Estimates, from a fitted model

For each compound: ML-estimated thermionic work function [eV]; ML-estimated modulus of compression [GPa]; ML-estimated linear thermal expansion coefficient [10⁻⁶/K]
PrRhAl4.6Sn0.4 = 4.0, 100, 12.0
Ca4.3Tb0.7Ge4 = 2.7, 52, 15.8
La0.58Ca0.42B6 = 2.7, 170, 5.4
OGe = 5.5, 40, 15.5
CuPtO2 = 5.8, 190, 5.8
CuSiPS = 5.5, 100, 7.3
Rb2Ag2GeSe4 = 4.4, 21, 24.9
BaMn4 = 2.9, 47, 18.0